Be₃WMo₂N₆ (space group P6₃cm), (10-10) face, from the bulk band edges / ML-HSE06 / VBM depth below vacuum 4.29 eV
WO₃ (tungstic oxide) (space group P2₁/m), (001) face, from the bulk band edges / ML-r2SCAN+rVV10 / VBM depth below vacuum 8.84 eV
Y₃ScO₆ (space group Cmc2₁), (100) face, from the bulk band edges / ML-r2SCAN+U / VBM depth below vacuum 4.47 eV
Ba₂SrZr₃N₆ (space group Cmm2), (100) face, from the bulk band edges / ML-HSE06 / VBM depth below vacuum 2.99 eV
SrCu4S3 (space group Cmcm), (100) surface, from the bulk band edges / ML-r2SCAN / VBM depth below vacuum 4.10 eV
Y₂ZrSi₂Bi₄O₁₅ (space group Pm), (011) face, from the bulk band edges / ML-HSE06 / VBM depth below vacuum 6.79 eV
Ag2TeO4 (space group Fddd), (010) surface, from the bulk band edges / ML-r2SCAN / VBM depth below vacuum 6.46 eV
Ag₃NiNbO₅ (space group P1), (021) face, from the bulk band edges / ML-r2SCAN / VBM depth below vacuum 5.50 eV
SrPr₂NiO₅ (space group Immm), (031) face, from the bulk band edges / ML-r2SCAN+U (remark: 4f levels left out) / VBM depth below vacuum 4.16 eV
ordered GaSb₀.₅P₀.₅ (space group I-42d), (103) face, from the bulk band edges / ML-HSE06 / VBM depth below vacuum 5.08 eV
MgTiN2 (space group Fd-3m), (311) surface, from the bulk band edges / ML-r2SCAN / VBM depth below vacuum 4.08 eV
MgZr₂O₅ (space group Cmcm), (100) face, from the bulk band edges / ML-HSE06 / VBM depth below vacuum 7.23 eV